Estimated by a model fitted to DFT

estimated r2SCAN+rVV10 predicts that AlB2-type ThNi₂(10-11) deposited on tetragonal TaP(103) has a work of separation per unit area of 3.1 J m⁻².
estimated r2SCAN+rVV10 gives cubic LaTe(100) deposited on β-W(100) a work of separation per unit area of 2.1 J m⁻².
estimated r2SCAN+rVV10 gives L12 VRh₃(100) deposited on cubic ZrMo₂(100) a work of separation per unit area of 5.3 J m⁻².
estimated r2SCAN+rVV10 gives hexagonal HfB₂(0001) deposited on hexagonal Cd(0001) a work of separation per unit area of 3.4 J m⁻².